Estimates, from a fitted model

Columns: ML-estimated dielectric constant; ML-estimated θ_D [kelvin]
Ti0.9Sn0.1O2 is 61 701
hexagonal BaMg₂S₃O₁₂ [P6₃/m, no. 176] is 7.0 450
orthorhombic NaFe₂O₅ [Pmmn, no. 59] is 13 400
tetragonal Ba₂CaZr₂O₇ [P4̄2₁m, no. 113] is 32 485
Mg2Al2S5 is 10 397
BaTi(GeO3)3 [P-6c2] is 12 434
GdSeO₃ is 12 330
Sb1.79Cr0.21Te3 is 130 166